Surrogate-model predictions (not first-principles results)

Calculations on CaMnAl2 in Cmcm, No. 63 with ML-r2SCAN yield a shear modulus of 40 GPa. Calculations on Hg3(AsO4)2 in R-3m with ML-PBEsol yield a shear modulus of 21 GPa. With ML-DD-RSH-CAM, we obtain for vanadium replacing Co in CoRu11O48 in P1, No. 1 (remark: further charges may be stable) a transition level above valence band (+1/0) of 2.6 eV. Calculations on MgZnSn2Te3As6 in P2_1, No. 4 with ML-r2SCAN+rVV10 yield a hole mass of 0.6 m_e. Calculations on Zr3Fe2IrGa3 in P-62m with ML-r2SCAN yield a formation energy of -0.5 eV/atom. Calculations on Cu2IrO4 in Imma with ML-r2SCAN yield a shear modulus of 46 GPa. Calculations on the point defect F_i in Sr3Mg2Cu2As4 in P-3m1, No. 164 (under the most favorable growth conditions for the defect) with ML-r2SCAN with HSE06 band edges (remark: further charges may be stable) yield a formation energy with Fermi level in mid gap of 1.0 eV. Calculations on La3Ni8Cu in R3m, No. 160 with ML-r2SCAN yield a bulk modulus of 120 GPa. Calculations on Nd2ZrVO6 in C2/c, No. 15 with ML-HSE06 (remark: 4f levels left out) yield an estimated band gap of 2.4 eV. Calculations on amorphous Co56B31N13 with ML-r2SCAN (remark: a learned potential made the glass) yield a density of 7.3 g/cm³. Calculations on Ba6IrSe2I3 in C2/m, No. 12 with ML-r2SCAN+rVV10 yield an estimated band gap of 0.0 eV. Calculations on (Al2O3)0.333(SiO2)0.533(TiO2)0.133 glass with an ML model of a learned potential yield a density of 2.6 g/cm³. Calculations on amorphous Ta44Hf38Al11Fe7 oxide with ML-r2SCAN+rVV10 (remark: a learned potential made the glass) yield a Young's modulus of 115 GPa. With ML-r2SCAN, we obtain for F and S on each other's sites in LaSF in P4/nmm (charge: 0) an energy to exchange two nearby atoms of 2.1 eV. Calculations on Si0.78Sr0.22O1.124N0.437 glass with an ML model of a learned potential yield a density of 3.0 g/cm³. With an ML model of a dielectric-dependent hybrid+SOC, we obtain for the β-Ga1.75In0.25O3/β-Ga1.25Al0.75O3 heterojunction on a (−201) β-In0.25Ga1.75O3 substrate (remark: this method failed a lab check) an electron barrier from the first layer into the second of 0.6 eV.